Surrogate-model predictions

At the ML-r2SCAN+rVV10 level, Pm-3m HoHg(100) with a Fd-3m LaPt₂(100) overlayer shows an interface separation energy of 3.16 J/m².
At the ML-r2SCAN+rVV10 level, P4/mmm PdHg(110) with a Pm-3m LaPd₃(110) overlayer shows an interface separation energy of 2.45 J/m².
According to ML-r2SCAN+rVV10, I4/mmm Ba₂ZrO₄(001) with an I4/mmm In(101) overlayer (remark: this method failed a lab check: work of separation) has an interface separation energy of 0.73 J/m².
According to ML-r2SCAN+rVV10, Fm-3m Co2FeAl(111) on P21/c BaO2H2(001) (remark: this method failed a lab check: work of separation) has an interface separation energy of 1.15 J/m².
According to ML-r2SCAN+rVV10, Fm-3m Rb₂O(110) with a Pmmn CuTe(001) overlayer (remark: this method failed a lab check: work of separation) has an interface separation energy of 0.5 J/m².
At the ML-r2SCAN+rVV10 level, R-3m Sb₂Te₂Se(0001) with a Pnma IrGe(011) overlayer (remark: this method failed a lab check: work of separation) shows an interface separation energy of 0.63 J/m².
According to ML-r2SCAN+rVV10, F-43m BeS(110) with a Pm-3m HoMg(100) overlayer (remark: this method failed a lab check: work of separation) has an interface separation energy of 1.38 J/m².
At the ML-r2SCAN+rVV10 level, P4/nmm LaOBr(001) with a Fm-3m Co₂MnSn(110) overlayer (remark: this method failed a lab check: work of separation) shows an interface separation energy of 0.34 J/m².